# Neural-network predictions for real and hypothetical materials (not simulated directly)

With ML-r2SCAN, we obtain for Co and Mn on each other's sites in CoMnGaO₄ [P4₁22] (charge: 0) an energy cost of swapping two nearby atoms of 0.14 eV.
With an ML model of a dielectric-dependent hybrid+SOC, we obtain for the SrHfO₃/PbHf₀.₅Sn₀.₅O₃ heterojunction grown on PbSn₀.₇₅Ti₀.₂₅O₃(001) (remark: this method failed a lab check) a band offset VBM(SrHfO₃) − VBM(PbHf₀.₅Sn₀.₅O₃) of -1.07 eV.